Approximate values from a learned model:

Fm-3m NaCl(100) on Pmmn CrSBr(001) by ML-r2SCAN+rVV10 (remark: this method failed a lab check) -> W<sub>sep</sub> 0.16 J/m2
P4/nmm BiOCl(001) on top of Fm-3m Rb<sub>2</sub>O(111) by ML-r2SCAN+rVV10 (remark: this method failed a lab check) -> W<sub>sep</sub> 0.36 J/m2